At the ML-r2SCAN+rVV10 with HSE06 band edges level, substitutional fluorine on the selenium site in tungsten molybdenum selenide WMoSe4 [P-6m2] (remark: further charges may be stable) shows an acceptor ionization energy (0/-) of 1.42 eV.

At the ML-r2SCAN with HSE06 band edges level, substitutional boron on the silicon site in MgNa2Si5O12 pyroxene (remark: further charges may be stable) shows an acceptor ionization energy (0/-) of 1.98 eV.

According to ML-DFT-HSE06, a platinum monovacancy in Li2PtAs6O18 [P3] (remark: further charges may be stable) has an acceptor ionization energy (0/-) of 1.56 eV.

At the ML-DFT-HSE06 level, substitutional potassium on the barium site in Ba3BO3As [P63/mmc] (remark: further charges may be stable) shows an acceptor ionization energy (0/-) of 0.08 eV.

At the ML-r2SCAN+rVV10 with HSE06 band edges level, substitutional cerium on the thorium site in lithium thorium bismuth telluride LiThBiTe [P-3m1] (remark: further charges may be stable) shows an acceptor ionization energy (0/-) of 0.60 eV.

At the ML-DFT-HSE06 level, substitutional promethium on the indium site in In2GeS3 [Cc] (remark: further charges may be stable; 4f levels left out) shows an acceptor ionization energy (0/-) of 1.16 eV.

According to ML-r2SCAN with HSE06 band edges, P on Ga's site in InGaP2 [P3m1] (remark: further charges may be stable) has an acceptor ionization energy (0/-) of 1.48 eV.

According to ML-r2SCAN+rVV10 with HSE06 band edges, substitutional nitrogen on the tellurium site in lutetium(III) telluride [Fddd] (remark: further charges may be stable) has an acceptor ionization energy (0/-) of 0.01 eV.

According to ML-r2SCAN+rVV10 with HSE06 band edges, Bi vacancy in BiLa3Te6 [Cm] (remark: further charges may be stable) has an acceptor ionization energy (0/-) of 0.23 eV.

According to ML-r2SCAN with HSE06 band edges, substitutional nitrogen on the arsenic site in iron arsenide FeAs4 [C2221] (remark: further charges may be stable) has an acceptor ionization energy (0/-) of 1.10 eV.

At the ML-DFT-HSE06 level, an arsenic-on-silver antisite defect in sodium silver arsenide Na2AgAs [Cmcm] (remark: further charges may be stable) shows an acceptor ionization energy (0/-) of 1.24 eV.

According to ML-DFT-HSE06, Si on Se's site in Se [P3121] (remark: further charges may be stable) has an acceptor ionization energy (0/-) of 1.02 eV.

According to ML-r2SCAN+rVV10 with HSE06 band edges, a zinc-on-gallium antisite defect in zinc gallium tin arsenide ZnGaSnAs3 [Cm] (remark: further charges may be stable) has an acceptor ionization energy (0/-) of 0.01 eV.

At the ML-DFT-HSE06 level, a silver monovacancy in silver aluminium sulfide [C2/c] (remark: further charges may be stable) shows an acceptor ionization energy (0/-) of 0.22 eV.

According to ML-DFT-HSE06, substitutional nitrogen on the selenium site in Ge4Se3S [P-1] (remark: further charges may be stable) has an acceptor ionization energy (0/-) of 0.14 eV.